Provenance: each value below was estimated by a machine-learned model emulating the named method, and none was calculated or measured. Some random noise has been added.

If you need the total binding energy (fully separated minus clustered, neutral charge states throughout) for the vacancy-dopant cluster Te3SV in diamond cubic Si (Fd-3m), surrogate HSE gives 11.3 eV.
Applied to the complex formed by substitutional Al and substitutional As (AlGe–AsGe) in α-Ge, surrogate HSE gives the binding energy of the complex (neutral pair from neutral constituents, energy released on pairing) as 1.5 eV.
Our surrogate HSE estimate of the binding energy of the added interstitial for a complex of one vacancy and two As on adjoining lattice sites in diamond-cubic Ge (Fd-3m) after capturing interstitial S (remark: all defects neutral) is 2.9 eV.
Surrogate HSE predicts the stepwise interstitial binding energy for the defect in germanium made by adding an interstitial Nb atom to the dopant-decorated vacancy S3V (remark: all defects neutral) to be 2.2 eV.
Turning to an extra vanadium atom between lattice sites held at a vacancy whose nearest neighbours include four As in diamond cubic silicon (remark: all defects neutral), the surrogate HSE stepwise interstitial binding energy amounts to 1.6 eV.
